Estimates, from a fitted model

# ML-estimated second-order elastic constant C11 [GPa]; ML-estimated thermal conductivity [W/(m K)]; ML-estimated Debye temperature θ_D [K]; ML-estimated formation enthalpy [eV/atom]
CuGe: 150 53 330 0.00
Pt3Cd4Mg2S12: 110 1.9 256 -0.72
CaHF: 110 5.0 524 -2.5
Pt0.7Rh0.3: 370 70 300 0.02
Tl4TeCl8: 25 0.29 126 -0.9
Y2CrAl4Ge2: 150 15 346 -0.57
Ga2Tb2B15: 380 34 703 -0.35
BaLiCl3: 58 1.2 265 -2.6
SnMgH6: 39 2.7 370 0.11
Ga0.96Sc0.04As (P6_3mc): 120 9 330 -0.44
Pr2Cs3Cl9: 37 0.61 166 -2.6
Al0.8Co6.32Mo0.088W0.792 (Pm-3m): 270 20 460 -0.09
Cd5Ga2Se8: 58 2.4 194 -0.71
Co2O: 220 19 363 -0.69
Mn7I2F12: 90 2.1 305 -2.6
ErNbO4: 270 2.9 432 -3.5